Approximate values from a learned model for materials that may not exist (not first-principles results):

When W2Re6CrErC6 [P4_1, No. 76] is calculated with ML-DFT-r2SCAN (remark: 4f levels left out), the predicted band gap is 0.0 eV. When Co6Cu5Pd10Ru3 [Im-3m] is calculated with ML-DFT-r2SCAN, the predicted band gap is 0.0 eV. We ran ML-r²SCAN+rVV10 on ZnAgRh2Pd4 [P-6m2, No. 187] and found that its predicted band gap is 0.0 eV. When Ni8Ga3ScTe8 [Cm, No. 8] is calculated with ML-DFT-r2SCAN, the predicted band gap is 0.0 eV.